Note: every value here is a machine-learned estimate of the named method's result; none was calculated or measured. Some random noise has been added.

The ML-r2SCAN functional places the relaxed separation work for the Tl(0001)/SnO2-ended cubic perovskite-type BaSnO3(001) interface with 2.9e14 atoms/cm² of F (remark: not checked against measurements) at 1.1 J/m².
Evaluating the interfacial dopant segregation energy for Ga on a host lattice site in the interfacial region of Rh/Ge(110) (remark: an idealized interface) with ML-r2SCAN gives -0.3 eV.
For N occupying one Ge site and the Hf_Ge substitutional defect in adjacent positions in the germanium lattice, ML-HSE06 gives the binding energy (drop in energy from two distant neutral defects to one neutral pair) as 2.48 eV.
Density functional theory with ML-HSE06 puts the defect-pair binding energy for a defect pair in ZnO (P63mc) with a single F interstitial next to Te on the O sublattice (remark: all defects neutral) at -0.2 eV.
For a system consisting of the vacancy-centred Te2BiV cluster in Ge, the ML-HSE06 overall cluster binding energy (all species neutral, positive when more stable than the fully separated parts) is 6.56 eV.
When the 1NN complex of an interstitial Zr atom with one Ba atom in place of a host Ga atom in zinc-blende GaP is treated with ML-HSE06, the neutral-state binding energy is about 3.22 eV.
For Au occupying one W site with Cr at an interstitial site as its nearest neighbour in bulk 2H-WSe2 (remark: all defects neutral), we find the ML-HSE06 defect-pair binding energy to be 2.5 eV.
The predicted relaxed adhesion energy (work per area to split the interface, minimized over which surface keeps the impurity) for the CuPd(110)/HfO2(101) (tetragonal zirconia structure) stack with O impurities at 4.5e14 cm⁻² between the layers (remark: this method failed a lab check: a work of adhesion's change between two substrates), using ML-r2SCAN+rVV10, is 1.46 J/m2.
For the Au(111)/C40-type TaSi2(11-21) interface with 1.1e15 C atoms per square centimetre (remark: not checked against measurements), we find the ML-r2SCAN interfacial work of separation to be 0.6 J/m2.
According to ML-r2SCAN, the minimum segregation energy (interface minus semiconductor interior, at the most favourable site) for a single Ta interstitial at the SiGe(110) face beneath a layer of Hf5Ga3 (remark: an idealized interface) equals -3.0 eV.
System: a vacant site bordered by one Mg and two Zn in substitutional positions in germanium (remark: all defects neutral); functional: ML-HSE06; total vacancy-dopant binding energy: 3.33 eV.
The ML-r2SCAN functional places the interface segregation energy (referenced to the dopant inside the semiconductor, negative if the best interface site attracts it) for interstitial Ni at the junction of amorphous Nb2O5 and Si(001) (remark: an idealized interface; a learned potential made the glass) at about -0.99 eV.
The ML-r2SCAN+rVV10 functional places the relaxed interfacial work of separation for an overlayer of Ni(111) on Hf-ended orthorhombic perovskite-type SrHfO3(101) with a sheet density of 1.1e15 Zr atoms per cm² at the buried interface (remark: this method failed a lab check: a work of adhesion's change between two substrates) at 1.9 J/m².
